Estimates, from a fitted model

# ML-estimated band gap [eV]; ML-estimated Debye temperature θ_D [kelvin]; ML-estimated enthalpy of formation ΔH_f [eV/atom]; ML-estimated thermal conductivity k [W/(m K)]
CsBeAlBr6: 5.9 130 -1.58 0.60
Na4SrZn4B2S10: 3.4 288 -1.16 1.0
PrV2InO8: 2.8 375 -2.67 3.7
Ba0.95Pb0.05CuSF: 3.0 289 -2.23 1.3
Gd3ONSe2: 2.4 258 -2.51 2.1
Ag0.17SbBr0.83: 1.4 147 -0.36 0.54
CoHSe0.2O1.8: 2.9 435 -1.20 2.4
KYSe2: 3.3 256 -2.02 3.2
Zn0.27Hg0.73Se: 0.42 168 -0.37 1.0
RhAsS4: 1.4 279 -0.36 7.4
RbLa2Ag3S5: 2.4 226 -1.41 0.67
Zn0.01Ga0.92Sb0.99Te0.08: 0.73 260 -0.22 9
Zn0.039Fe1.961O3 [R-3c]: 2.2 579 -1.71 9
NaZnPS4: 3.4 258 -0.82 1.6
Ti0.23Hf0.77Se2: 0.53 199 -1.39 2.9
W0.85Mo0.15S2: 2.1 268 -0.91 80
Ba3Bi(PO4)3: 4.0 322 -2.82 1.4
BaRb2O2: 3.3 200 -1.87 1.3
KGeAs0.9Sb0.1: 0.9 247 -0.39 1.5
NaBiPbSe3: 0.59 178 -0.61 0.49
FeTi2O2(VO4)2: 1.8 521 -2.63 2.9
KBaTl0.08B4.92O9: 3.6 363 -2.75 2.6
Ca4Ge3S8.55Se0.45Cl2: 2.9 276 -1.50 1.0
Y5Sc2O12: 5.4 518 -3.88 7.8
Cs2SnBr5.16Cl0.84: 3.1 116 -1.53 0.50
RbLiSe: 3.2 225 -1.38 1.6
Ti2Cd4I3: 1.4 153 -0.52 0.8
Rb1.5Cs0.5CdSnTe4: 1.3 128 -0.74 0.48
Li5SbS4: 2.6 329 -1.18 1.7
Hg2SeO0.05S0.95: 0.69 148 -0.22 0.68
Cs2Sn3In2S9.95Se0.05: 2.5 191 -0.84 0.9
SmEu0.15Sc0.85O3: 3.9 485 -3.87 2.6